# Neural-network predictions (not calculations)

crystal  theory  electron barrier [eV]
K(110)/NaF(110) interface  ML-r2SCAN+rVV10 with HSE06 band edges  1.6
Al(001)/YF3(111) interface  ML-r2SCAN+rVV10 with HSE06 band edges  3.4
Ir(111) on MgCO3(10−14) (calcite structure)  ML-r2SCAN+rVV10 with HSE06 band edges  3.3
Ag(111)/SnO2(100) interface  ML-r2SCAN+rVV10 with HSE06 band edges  -0.6
Al3Sc(111)/α-cristobalite-type SiO2(001) interface  ML-r2SCAN+rVV10 with HSE06 band edges  2.7
Rh(111)/Y2SiO5(001) interface  ML-r2SCAN+rVV10 with HSE06 band edges  3.7
Nb(110)/LiF(110) interface  ML-r2SCAN+rVV10 with HSE06 band edges  4.9
Mo(110)/BaWO4(001) interface  ML-r2SCAN+rVV10 with HSE06 band edges  1.7
Be(0001)/SrF2(111) interface  ML-r2SCAN+rVV10 with HSE06 band edges  3.6
Au(001)/LaAlO3(10−14) interface  ML-r2SCAN+rVV10 with HSE06 band edges  2.1
NiAl(110) on BN(110) (zinc blende structure)  ML-r2SCAN+rVV10 with HSE06 band edges  2.9
Cr(110)/corundum-type Ga2O3(01−12) interface  ML-r2SCAN+rVV10 with HSE06 band edges  0.7
Au(001)/quartz-type GeO2(0001) interface  ML-r2SCAN+rVV10 with HSE06 band edges  0.6
Cu3Au(111)/YF3(111) interface  ML-r2SCAN+rVV10 with HSE06 band edges  4.4
CuZn(110)/4H-type SiC(11−20) interface  ML-r2SCAN+rVV10 with HSE06 band edges  1.6
Cd(0001)/MoO3(100) interface  ML-r2SCAN+rVV10 with HSE06 band edges  0.4
Al3Sc(111)/tetragonal zirconia-type ZrO2(001) interface  ML-r2SCAN+rVV10 with HSE06 band edges  1.0
Mo(110)/B2O3(01−11) interface  ML-r2SCAN+rVV10 with HSE06 band edges  3.2
Zr(0001)/SnO2(101) interface  ML-r2SCAN+rVV10 with HSE06 band edges  -0.2
CoAl(110) on Ta3N5(011) (pseudobrookite structure)  ML-r2SCAN+rVV10 with HSE06 band edges  0.2
Ni(111) on PbF2(111) (fluorite structure)  ML-r2SCAN+rVV10 with HSE06 band edges  2.4
TiN(001) on Nb2O5(100) (B-type pentoxide structure)  ML-r2SCAN+rVV10 with HSE06 band edges  0.4
Cd(0001)/BaF2(111) interface  ML-r2SCAN+rVV10 with HSE06 band edges  3.2
Cr(110)/Ca-terminated CaSnO3(010) interface  ML-r2SCAN+rVV10 with HSE06 band edges  0.1